Estimates for ideal, clean interfaces

[ML-r2SCAN+rVV10] rock-salt NbN(100) on a PbTe(110) substrate (remark: this method failed a lab check: work of separation): ideal work of separation = 0.97 J/m²
[ML-r2SCAN+rVV10] Ta2Te3(20-1) on a Nb3Si2(100) substrate: ideal work of separation = 1.73 J/m²
[ML-r2SCAN+rVV10] SrO2(001) on a t-ZrO2(100) substrate: ideal work of separation = 1.34 J/m²
[ML-r2SCAN+rVV10] NbAu2(11-20) on a Co2MnGa(110) substrate: ideal work of separation = 4.05 J/m²